Predictions of a model fitted to DFT for real and hypothetical materials (not simulated directly)

According to an ML model of a dielectric-dependent hybrid+SOC, the KTaO₃–Sr₀.₅Ca₀.₅ZrO₃ heterointerface, (001) orientation, at the in-plane lattice constant of SrTiO₃ (remark: this method failed a lab check) has an electron barrier from the first layer into the second of 2.1 eV. According to an ML model of a dielectric-dependent hybrid+SOC, the AgNbO₃–NaTa₀.₂₅Sb₀.₇₅O₃ heterointerface, (001) orientation, at the in-plane lattice constant of BaTiO₃ (remark: this method failed a lab check) has an electron barrier from the first layer into the second of 0.2 eV. At the ML model of a dielectric-dependent hybrid+SOC level, the CaSn₀.₅Ge₀.₅O₃–BaTiO₃ heterointerface, (001) orientation, at the in-plane lattice constant of NdGaO₃ (remark: this method failed a lab check) shows an electron barrier from the first layer into the second of -0.7 eV. At the ML model of a dielectric-dependent hybrid+SOC level, the SrHf₀.₅Ti₀.₅O₃–LaScO₃ heterointerface, (001) orientation, at the in-plane lattice constant of KTa₀.₇₅Nb₀.₂₅O₃ (remark: this method failed a lab check) shows an electron barrier from the first layer into the second of 1.7 eV. According to an ML model of a dielectric-dependent hybrid+SOC, the KTa₀.₂₅Nb₀.₇₅O₃–Sr₀.₅Ca₀.₅Hf₀.₇₅Sn₀.₂₅O₃ heterointerface, (001) orientation, at the in-plane lattice constant of LaScO₃ (remark: this method failed a lab check) has an electron barrier from the first layer into the second of 3.1 eV. According to an ML model of a dielectric-dependent hybrid+SOC, the NaNb₀.₇₅Sb₀.₂₅O₃–Ca₀.₅Pb₀.₅HfO₃ heterointerface, (001) orientation, at the in-plane lattice constant of Sr₀.₅Ca₀.₅HfO₃ (remark: this method failed a lab check) has an electron barrier from the first layer into the second of 2.1 eV. According to an ML model of a dielectric-dependent hybrid+SOC, β-Al1.25Ga0.75O3/β-InGaO3 on β-Ga2O3(−201) (remark: this method failed a lab check) has an electron barrier from the first layer into the second of -1.5 eV. According to an ML model of a dielectric-dependent hybrid+SOC, the β-(Al₀.₃₇₅Ga₀.₆₂₅)₂O₃–β-Al₀.₂₅In₀.₂₅Ga₁.₅O₃ heterointerface, (001) orientation, at the in-plane lattice constant of β-In₀.₂₅Ga₁.₇₅O₃ (remark: this method failed a lab check) has an electron barrier from the first layer into the second of -0.6 eV. At the ML model of a dielectric-dependent hybrid+SOC level, the LaAlO₃–SrZrO₃ heterointerface, (001) orientation, at the in-plane lattice constant of BaSn₀.₅Ti₀.₅O₃ (remark: this method failed a lab check) shows an electron barrier from the first layer into the second of 0.2 eV. At the ML model of a dielectric-dependent hybrid+SOC level, the LaAl₀.₅Sc₀.₅O₃–LaAl₀.₇₅Sc₀.₂₅O₃ heterointerface, (001) orientation, at the in-plane lattice constant of SrTiO₃ (remark: this method failed a lab check) shows an electron barrier from the first layer into the second of -0.4 eV. At the ML model of a dielectric-dependent hybrid+SOC level, the CaSnO₃–BiAl₀.₂₅Sc₀.₇₅O₃ heterointerface, (001) orientation, at the in-plane lattice constant of SrTiO₃ (remark: this method failed a lab check) shows an electron barrier from the first layer into the second of -0.1 eV. At the ML model of a dielectric-dependent hybrid+SOC level, the PbTiO₃–SrHf₀.₇₅Sn₀.₂₅O₃ heterointerface, (001) orientation, at the in-plane lattice constant of LaInO₃ (remark: this method failed a lab check) shows an electron barrier from the first layer into the second of 2.8 eV. According to an ML model of a dielectric-dependent hybrid+SOC, β-Al0.75Ga1.25O3/β-Al0.5In0.25Ga1.25O3 on β-Al1.25Ga0.75O3(001) (remark: this method failed a lab check) has an electron barrier from the first layer into the second of -0.6 eV. According to an ML model of a dielectric-dependent hybrid+SOC, Ba0.5Pb0.5TiO3/AgNbO3 on Sr0.5Ca0.5HfO3(001) (remark: this method failed a lab check) has an electron barrier from the first layer into the second of -0.3 eV. At the ML model of a dielectric-dependent hybrid+SOC level, the SrGeO₃–NaTaO₃ heterointerface, (001) orientation, at the in-plane lattice constant of BaTiO₃ (remark: this method failed a lab check) shows an electron barrier from the first layer into the second of 1.6 eV. At the ML model of a dielectric-dependent hybrid+SOC level, the PbHf₀.₅Sn₀.₅O₃–PbTiO₃ heterointerface, (001) orientation, at the in-plane lattice constant of SrTiO₃ (remark: this method failed a lab check) shows an electron barrier from the first layer into the second of -0.4 eV.